Machine-learning estimates, not calculations

| formula | method | remark | result |
|---|---|---|---|
| P63/mmc Dy(0001) on P212121 BeO2H2(101) | surrogate r2SCAN+rVV10 | this method failed a lab check: work of separation | ideal work of separation (W$_{sep}$) 1.2 J m-2 |
| ErMg(100) (Pm$\bar{3}$m) with a niobium(100) (Im$\bar{3}$m) overlayer | surrogate r2SCAN+rVV10 | - | ideal work of separation (W$_{sep}$) 2.86 J m-2 |
| zinc silicon arsenide (110) (I$\bar{4}$2d) with a platinum manganese (110) (P4/mmm) overlayer | surrogate r2SCAN+rVV10 | this method failed a lab check: work of separation | ideal work of separation (W$_{sep}$) 2.03 J m-2 |
| xenon(100) (Fm$\bar{3}$m) with a Ti$_5$Se$_4$(110) (I4/m) overlayer | surrogate r2SCAN+rVV10 | this method failed a lab check: work of separation | ideal work of separation (W$_{sep}$) 0.15 J m-2 |
| Hf(0001) on ZnAl2O4(001) (spinel structure) | surrogate r2SCAN+rVV10 | this method failed a lab check: a work of adhesion's change between two substrates | separation work 1.7 J m-2 |
| barium zirconate (100) (Pm$\bar{3}$m) with a KDyS$_2$(10$\bar{1}$4) (R$\bar{3}$m) overlayer | surrogate r2SCAN+rVV10 | - | ideal work of separation (W$_{sep}$) 1.45 J m-2 |
| NaScO$_2$(0001) (R$\bar{3}$m) with a palladium silicide (0001) (P$\bar{6}$2m) overlayer | surrogate r2SCAN+rVV10 | this method failed a lab check: work of separation | ideal work of separation (W$_{sep}$) 0.68 J m-2 |
| cesium lead chloride (100) (Pm$\bar{3}$m) with a copper tantalum selenide (100) (P$\bar{4}$3m) overlayer | surrogate r2SCAN+rVV10 | - | ideal work of separation (W$_{sep}$) 0.59 J m-2 |
| iridium trifluoride (10$\bar{1}$4) (R$\bar{3}$c) with an indium phosphide (110) (F$\bar{4}$3m) overlayer | surrogate r2SCAN+rVV10 | - | ideal work of separation (W$_{sep}$) 2.33 J m-2 |
| Pm-3m MgAg(100) on R-3m YOF(0001) | surrogate r2SCAN+rVV10 | this method failed a lab check: work of separation | ideal work of separation (W$_{sep}$) 0.77 J m-2 |
| CuAu(101) deposited on Sn-terminated orthorhombic perovskite-structured calcium stannate (010) | surrogate r2SCAN+rVV10 | this method failed a lab check: a work of adhesion's change between two substrates | separation work 1.41 J m-2 |
| Ta$_2$Te$_3$(20$\bar{1}$) (C2/m) with a molybdenum disilicide (001) (I4/mmm) overlayer | surrogate r2SCAN+rVV10 | - | ideal work of separation (W$_{sep}$) 0.76 J m-2 |
| aluminum fluoride (10$\bar{1}$4) (R$\bar{3}$c) with a gold(111) (Fm$\bar{3}$m) overlayer | surrogate r2SCAN+rVV10 | this method failed a lab check: work of separation | ideal work of separation (W$_{sep}$) 0.34 J m-2 |
| Pm-3m TbHg(110) on Im-3m Nb(110) | surrogate r2SCAN+rVV10 | - | ideal work of separation (W$_{sep}$) 2.91 J m-2 |
| Fm-3m Al(110) on P4/nmm CaHI(001) | surrogate r2SCAN+rVV10 | this method failed a lab check: work of separation | ideal work of separation (W$_{sep}$) 0.24 J m-2 |
| I41/amd Mo2N(001) on P4/nmm NaMgAs(001) | surrogate r2SCAN+rVV10 | this method failed a lab check: work of separation | ideal work of separation (W$_{sep}$) 0.86 J m-2 |
| Ir$_3$Ge$_7$(100) (Im$\bar{3}$m) with a triiron aluminide (100) (Fm$\bar{3}$m) overlayer | surrogate r2SCAN+rVV10 | - | ideal work of separation (W$_{sep}$) 3.32 J m-2 |
| FeNi$_3$(100) (Pm$\bar{3}$m) with a scandium antimonide (100) (Fm$\bar{3}$m) overlayer | surrogate r2SCAN+rVV10 | - | ideal work of separation (W$_{sep}$) 2.79 J m-2 |
| potassium hexachlorostannate (110) (Fm$\bar{3}$m) with a Mo$_3$Al$_2$C(110) (P4$_1$32) overlayer | surrogate r2SCAN+rVV10 | this method failed a lab check: work of separation | ideal work of separation (W$_{sep}$) 1.32 J m-2 |
| Pnma IrSi(011) on Pnnm Zr2Se(100) | surrogate r2SCAN+rVV10 | - | ideal work of separation (W$_{sep}$) 2.2 J m-2 |
| bismuth oxyselenide (103) (I4/mmm) with a BaNbO$_3$(110) (Pm$\bar{3}$m) overlayer | surrogate r2SCAN+rVV10 | this method failed a lab check: work of separation | ideal work of separation (W$_{sep}$) 1.73 J m-2 |
| Im-3m Nb(100) on Pa-3 MgSe2(100) | surrogate r2SCAN+rVV10 | this method failed a lab check: work of separation | ideal work of separation (W$_{sep}$) 3.42 J m-2 |
| Fm-3m NdSb(100) on Cmcm LaRh(010) | surrogate r2SCAN+rVV10 | - | ideal work of separation (W$_{sep}$) 1.12 J m-2 |
| Fd-3m ZrW2(111) on I4/mmm HfH2(101) | surrogate r2SCAN+rVV10 | - | ideal work of separation (W$_{sep}$) 4.03 J m-2 |